Formula  Space group  System  Method  Result
SnRb₂Se₂S  P-1  at a temperature of 300 K  ML-r2SCAN+rVV10  monoisotopic lattice thermal conductivity 0.47 W/mK
Sr6Bi3O  Fmm2  (001) surface  ML-r2SCAN  surface energy σ 0.43 J/m2
GaTi₈O  C222₁  -  ML-r2SCAN  bulk modulus K 131 GPa
(010)-oriented Ir₂Ho₃Ge₃ surface  Cmcm  -  ML-r2SCAN  meta-GGA (r2SCAN) adsorption energy for *O -1.61 eV